A fitted model's guesses for real and hypothetical materials.

Crystal, Symmetry, Method, Total infrared intensity [km/mol]
Rb3NaCr2O8, "P-3m1, trigonal", ML-DFT-r2SCAN, 5386